Output of a DFT surrogate for materials that may not exist (not simulated directly).

ML-r2SCAN+rVV10 with HSE06 band edges run on hexagonal BaAgSb (P63/mmc), Sr-on-Ag substitution (Sr(Ag)) (remark: further charges may be stable) finished: (0/1+) charge transition level above the VBM = 0.46 eV
ML-r2SCAN with HSE06 band edges run on Mg3SrO4 (Pm-3m), O vacancy (remark: further charges may be stable) finished: (0/1+) charge transition level above the VBM = 3.56 eV
ML-r2SCAN with HSE06 band edges run on FeAl3O6 (R-3), O vacancy (remark: further charges may be stable) finished: (0/1+) charge transition level above the VBM = 3.09 eV
ML-DD-RSH-CAM run on monoclinic Cs17NaGa4Cu3Sb9P2 (C2/m), Ga-on-Sb antisite defect (Ga(Sb)) (remark: further charges may be stable) finished: (0/1+) charge transition level above the VBM = 0.52 eV
ML-r2SCAN with HSE06 band edges run on triclinic Ni2WO4 (P-1), S-on-O substitution (S(O)) (remark: further charges may be stable) finished: (0/1+) charge transition level above the VBM = 0.30 eV
ML-DD-RSH-CAM run on orthorhombic ordered InSb0.25As0.75 (Pmn21), Te-on-As substitution (Te(As)) (remark: further charges may be stable) finished: (0/1+) charge transition level above the VBM = 0.39 eV
ML-HSE run on orthorhombic ordered Ba0.25Sr0.75O (Cmmm), F-on-O substitution (F(O)) (remark: further charges may be stable) finished: (0/1+) charge transition level above the VBM = 4.20 eV
ML-r2SCAN with HSE06 band edges run on GaN (F-43m), C on N's site (remark: further charges may be stable) finished: (0/1+) charge transition level above the VBM = 0.33 eV
ML-r2SCAN with HSE06 band edges run on TbPO4 (I41/amd), Br on O's site (remark: further charges may be stable; 4f levels left out) finished: (0/1+) charge transition level above the VBM = 4.68 eV
ML-DD-RSH-CAM run on orthorhombic CaInBO4 (Cmcm), In-on-Ca antisite defect (In(Ca)) (remark: further charges may be stable) finished: (0/1+) charge transition level above the VBM = 5.31 eV
ML-HSE run on monoclinic ScLiO2(SeO3)2 (P21/c), Co interstitial (Co(i)) (remark: further charges may be stable) finished: (0/1+) charge transition level above the VBM = 3.67 eV
ML-DD-RSH-CAM run on trigonal Sr3Al3Sn2SbO14 (P321), Dy-on-Sr substitution (Dy(Sr)) (remark: further charges may be stable; 4f levels left out) finished: (0/1+) charge transition level above the VBM = 6.15 eV
ML-HSE run on orthorhombic Sr2MnAs2 (Ibam), As-on-Mn antisite defect (As(Mn)) (remark: further charges may be stable) finished: (0/1+) charge transition level above the VBM = 0.60 eV
ML-r2SCAN with HSE06 band edges run on orthorhombic MgPt3O6 (Cmmm), H interstitial (H(i)) (remark: further charges may be stable) finished: (0/1+) charge transition level above the VBM = 1.14 eV
ML-HSE run on Cd3ZnS4 (P-43m), In on Cd's site (remark: further charges may be stable) finished: (0/1+) charge transition level above the VBM = 2.33 eV
ML-r2SCAN with HSE06 band edges run on monoclinic BaW2SO9 (P21), W-on-S antisite defect (W(S)) (remark: further charges may be stable) finished: (0/1+) charge transition level above the VBM = 3.32 eV